Estimates, from a fitted model

For each compound: ML-estimated elastic modulus [gigapascals]; ML-estimated compression modulus [GPa]; ML-estimated volume per atom [Å³]
CoNd6O10 | 159 146 14.18
Er0.4669Ho0.2001Yb0.667Lu0.667Si2O7 | 191 153 12.62
CrPt2 | 317 233 14.40
Ho1.6Zr0.4Fe | 66 64 22.5
Au0.85Se0.15 | 47.7 108 18.50
Ba0.42Ni4Sn2.3Sb9.7 | 105 78 23.2
Ti6AlRuCo4 | 195 165 13.87
AgCdGaSe3 | 46.4 53 25.7